{"formula": "GdTeF", "sg": "R-3m", "case": "(10-14) surface", "xc": "ML-r²SCAN", "surface energy [J/m²]": 0.39}